Surrogate-model predictions

According to surrogate HSE06 hybrid DFT, Pt migration by the interstitial mechanism in BeO (space group P63mc) (wurtzite, charge 0) has a migration barrier of 0.91 eV. According to ML-estimated HSE06 hybrid DFT, interstitial Al (Alᵢ) diffusion in Si (space group Fd3̄m, No. 227) (diamond-cubic, +3 charge state) has a migration barrier of 1.19 eV. At the ML-predicted r2SCAN meta-GGA level, Vac(Ta)-mediated Nb(Ta) diffusion in TaC (tantalum carbide) (space group Fm3̄m, No. 225) (rock-salt) shows a migration barrier of 5.1 eV. At the ML-predicted r2SCAN meta-GGA level, Ge migration by the interstitial mechanism in GaP (space group F-43m) (zinc-blende, charge -2) shows a migration barrier of 1 eV. According to estimated r2SCAN meta-GGA, interstitial In (Inᵢ) diffusion in SiC (space group F4̄3m, No. 216) (3C, +1 charge state) has a migration barrier of 2.02 eV. According to surrogate r2SCAN meta-GGA, interstitial Ru (Ruᵢ) diffusion in Al₂O₃ (aluminum oxide) (space group C2/m, No. 12) (θ-phase, +4 charge state) has a migration barrier of 1.76 eV. According to ML-estimated r2SCAN meta-GGA, interstitial Ti (Tiᵢ) diffusion in YOF (space group R3̄m, No. 166) (rhombohedral, +1 charge state) has a migration barrier of 1.91 eV. According to ML-estimated r2SCAN meta-GGA, interstitial Br (Brᵢ) diffusion in WSe₂ (tungsten selenide) (space group P6₃/mmc, No. 194) (bulk 2H, -1 charge state) has a migration barrier of 1.09 eV.